Output of a DFT surrogate for known or invented materials

With ML-r2SCAN+rVV10, we obtain for a Zn4Cd2In2Se9(100) slab [Pm, no. 6] (from the bulk band edges) an ionization energy of 5.67 eV.

Calculations on a CoAl5(BO3)6(010) slab [P-1, no. 2] (from the bulk band edges) with ML-DFT (r2SCAN) yield an ionization energy of 8.00 eV.

Calculations on an AgCd2AlS4(001) slab [I-42m, no. 121] (from the bulk band edges) with ML-hybrid DFT (HSE06) yield an ionization energy of 6.16 eV.

With ML-r2SCAN+rVV10, we obtain for a NaBi2F12(101) slab [P-1, no. 2] (from the bulk band edges) an ionization energy of 10.45 eV.

With ML-r2SCAN+rVV10, we obtain for the (001) surface of In2GaP3 [I-4m2] (from the bulk band edges) an ionization energy of 4.97 eV.

Calculations on a Li12In2AuI15(11-20) slab [R3m, no. 160] (from the bulk band edges) with ML-r2SCAN+rVV10 yield an ionization energy of 5.14 eV.

Calculations on a TlGeSe3(010) slab [P-1, no. 2] (from the bulk band edges) with ML-hybrid DFT (HSE06) yield an ionization energy of 5.58 eV.

Calculations on a Ca2MnN2(311) slab [C2/m, no. 12] (from the bulk band edges) with ML-DFT (r2SCAN) yield an ionization energy of 2.97 eV.

With ML-hybrid DFT (HSE06), we obtain for the (310) surface of ThOs4As12 [Im-3] (from the bulk band edges) an ionization energy of 4.55 eV.

With ML-DFT (r2SCAN), we obtain for a Nb2RuPdSn2(110) slab [I-42d, no. 122] (from the bulk band edges) an ionization energy of 4.66 eV.

With ML-r2SCAN+U, we obtain for an AcFeO3(001) slab [Pnma, no. 62] (from the bulk band edges) an ionization energy of 5.53 eV.

With ML-hybrid DFT (HSE06), we obtain for the (112) surface of AsPd(SO4)2 [C2/m] (from the bulk band edges) an ionization energy of 8.45 eV.

With ML-DFT (r2SCAN), we obtain for an AgZn2GaTe4(101) slab [I-42m, no. 121] (from the bulk band edges) an ionization energy of 5.22 eV.

With ML-DFT (r2SCAN), we obtain for a PdAg2O3(01-12) slab [R-3m, no. 166] (from the bulk band edges) an ionization energy of 5.53 eV.

With ML-hybrid DFT (HSE06), we obtain for a Cs7KMg8As8(01-1) slab [P1, no. 1] (from the bulk band edges) an ionization energy of 2.31 eV.

With ML-DFT (r2SCAN), we obtain for a RaSnF6(0001) slab [R-3, no. 148] (from the bulk band edges) an ionization energy of 9.49 eV.

With ML-r2SCAN+U, we obtain for a Ni2CoSi2O7(110) slab [P-42_1m, no. 113] (from the bulk band edges) an ionization energy of 6.52 eV.

Calculations on a ZnSc2O4(111) slab [Fd-3m, no. 227] (from the bulk band edges) with ML-hybrid DFT (HSE06) yield an ionization energy of 5.04 eV.

Calculations on a Ba2InAsS5(201) slab [Pnma, no. 62] (from the bulk band edges) with ML-hybrid DFT (HSE06) yield an ionization energy of 5.43 eV.

Calculations on a K5(AsO4)Te(101) slab [P4/nmm, no. 129] (from the bulk band edges) with ML-DFT (r2SCAN) yield an ionization energy of 3.32 eV.

Calculations on a LaS2(10-1) slab [P2_1/c, no. 14] (from the bulk band edges) with ML-r2SCAN+rVV10 yield an ionization energy of 4.61 eV.

Calculations on a C11H14N2O3(10-1) slab [P1, no. 1] (from the bulk band edges) with ML-r2SCAN+rVV10 yield an ionization energy of 5.37 eV.

With ML-r2SCAN+U, we obtain for the (100) surface of Ca2Al2VCrO9 [C2/c] (from the bulk band edges) an ionization energy of 4.93 eV.

Calculations on a Li2SiO3(10-1) slab [C2/m, no. 12] (from the bulk band edges) with ML-hybrid DFT (HSE06) yield an ionization energy of 7.22 eV.

Calculations on a EuLuCuS3(021) slab [Cmcm, no. 63] (from the bulk band edges) with ML-hybrid DFT (HSE06) yield an ionization energy of 4.90 eV.

Calculations on a BaSe2O5(001) slab [P2_1/c, no. 14] (from the bulk band edges) with ML-DFT (r2SCAN) yield an ionization energy of 6.22 eV.

With ML-hybrid DFT (HSE06), we obtain for a C7H7BO3(021) slab [Cc, no. 9] (from the bulk band edges) an ionization energy of 6.48 eV.

Calculations on an In13As3Se5S6(101) slab [P2_1, no. 4] (from the bulk band edges) with ML-DFT (r2SCAN) yield an ionization energy of 5.32 eV.

Calculations on the (001) surface of GaAlO3 [C2/m] (from the bulk band edges) with ML-hybrid DFT (HSE06) yield an ionization energy of 9.33 eV.

Calculations on the (001) surface of Cd22Hg8SeS29 [I-42m] (from the bulk band edges) with ML-DFT (r2SCAN) yield an ionization energy of 5.77 eV.

With ML-DFT (r2SCAN), we obtain for a Rb2PtP2(011) slab [Cmcm, no. 63] (from the bulk band edges) an ionization energy of 2.21 eV.

With ML-r2SCAN+rVV10, we obtain for a CdTeSe3(100) slab [Pnma, no. 62] (from the bulk band edges) an ionization energy of 5.51 eV.